Surrogate-model predictions

Formula, System, Functional, Complex binding energy for total charge +1 [eV]
diamond, 1NN complex of Pt on the C sublattice with Hf on the C sublattice, surrogate HSE06, 1.98